Estimates, from a fitted model

For each compound: ML-estimated formation enthalpy [eV/atom]; ML-estimated Debye temperature [K]; ML-estimated highest phonon frequency [cm⁻¹]
Tm0.384Y0.576Te, -1.63 196 186
Ba2DyPt2Br15, -1.32 126 249
SbTeBr, -0.33 148 189
Hf3C2 (space group R-3m), -0.99 389 597
Se6Br2O11, -0.77 213 842
Na4OsO5, -1.63 366 665
Cu2MgSnSe4, -0.62 238 294
Na2BaF4, -3.50 350 360
KLuF4, -3.97 299 450
orthorhombic Ga2GeO4F2 (space group No. 62), -2.40 536 882
Li2Cl, -1.43 386 336
Cs2NaPrCl6, -2.49 183 262
Ag2MoO3, -1.18 257 721
Rb3LaTiOF8, -3.53 253 760
cubic TiNi2Ge (space group No. 225), -0.57 303 244
Ti1.007S1.92Pd0.08, -1.44 339 392